Surrogate-model predictions for materials that may not exist:

[ML-DFT (r2SCAN)] Br impurity in Cu at T = 500 K: grain-boundary segregation free energy ΔG_seg = -1.15 eV
[ML-DFT (r2SCAN)] Br impurity in Ni at T = 550 K: grain-boundary segregation free energy ΔG_seg = -1.27 eV
[ML-DFT (r2SCAN)] Ca impurity in Pd at T = 650 K: grain-boundary segregation free energy ΔG_seg = -0.55 eV
[ML-DFT (r2SCAN)] Ga impurity in Cu at T = 650 K: grain-boundary segregation free energy ΔG_seg = -0.23 eV
[ML-DFT (r2SCAN)] La in Ru at 650 K: grain-boundary segregation free energy ΔG_seg = -1.60 eV
[ML-DFT (r2SCAN)] N impurity in Cu at T = 900 K: grain-boundary segregation free energy ΔG_seg = -0.56 eV
[ML-DFT (r2SCAN)] Na impurity in Al at T = 900 K: grain-boundary segregation free energy ΔG_seg = -0.76 eV
[ML-DFT (r2SCAN)] Mo in Ni at 600 K: grain-boundary segregation free energy ΔG_seg = -0.28 eV
[ML-DFT (r2SCAN)] Cr in Ti at 750 K: grain-boundary segregation free energy ΔG_seg = -0.19 eV
[ML-DFT (r2SCAN)] P impurity in Al at T = 650 K: grain-boundary segregation free energy ΔG_seg = -0.58 eV
[ML-DFT (r2SCAN)] Y in Ag at 500 K: grain-boundary segregation free energy ΔG_seg = -0.43 eV
[ML-DFT (r2SCAN)] Pd impurity in Ru at T = 450 K: grain-boundary segregation free energy ΔG_seg = -0.39 eV
[ML-DFT (r2SCAN)] Os impurity in Ni at T = 850 K: grain-boundary segregation free energy ΔG_seg = -0.15 eV
[ML-DFT (r2SCAN)] P impurity in Al at T = 400 K: grain-boundary segregation free energy ΔG_seg = -0.63 eV
[ML-DFT (r2SCAN)] O impurity in Cu at T = 700 K: grain-boundary segregation free energy ΔG_seg = -0.82 eV
[ML-DFT (r2SCAN)] Ge impurity in Cu at T = 500 K: grain-boundary segregation free energy ΔG_seg = -0.39 eV